V (110)/monolayer PtTe2 was studied in ML-r2SCAN+rVV10, where its unrelaxed work of adhesion equals 2.19 J/m². ZrSiTe/monolayer BiOCl was studied in ML-r2SCAN+rVV10, where its unrelaxed work of adhesion equals 0.20 J/m². Within ML-r2SCAN+rVV10, Ni (100)/monolayer SnSe is found to have an unrelaxed work of adhesion of 2.90 J/m². Within ML-r2SCAN+rVV10, Co (10-10)/monolayer WSSe (S side down) is found to have an unrelaxed work of adhesion of 1.12 J/m². Within ML-r2SCAN+rVV10, Ni (111)/monolayer GaTe is found to have an unrelaxed work of adhesion of 1.14 J/m². Within ML-r2SCAN+rVV10, Ni (111)/monolayer MoTe2 is found to have an unrelaxed work of adhesion of 1.37 J/m². Within ML-r2SCAN+rVV10, Rh (111)/monolayer GaS is found to have an unrelaxed work of adhesion of 1.23 J/m². Ga (010)/monolayer Bi2Se3 was studied in ML-r2SCAN+rVV10, where its unrelaxed work of adhesion equals 1.00 J/m². Within ML-r2SCAN+rVV10, HfTe2/monolayer GeS is found to have an unrelaxed work of adhesion of 0.27 J/m². Within ML-r2SCAN+rVV10, monolayer SnSe2 on Mo(110) is found to have an unrelaxed work of adhesion of 6.36 J/m². Ca2N/monolayer Bi2Se3 was studied in ML-r2SCAN+rVV10, where its unrelaxed work of adhesion equals 2.79 J/m². Within ML-r2SCAN+rVV10, Sn (100)/monolayer HfS2 is found to have an unrelaxed work of adhesion of 0.40 J/m². Within ML-r2SCAN+rVV10, Fe (110)/monolayer SnS is found to have an unrelaxed work of adhesion of 3.09 J/m². monolayer MoS2 on Rh(100) was studied in ML-r2SCAN+rVV10, where its unrelaxed work of adhesion equals 1.91 J/m². Within ML-r2SCAN+rVV10, Td-WTe2/monolayer BiOBr is found to have an unrelaxed work of adhesion of 0.21 J/m². Within ML-r2SCAN+rVV10, Ti3C2Cl2/monolayer ZrS2 is found to have an unrelaxed work of adhesion of 0.25 J/m².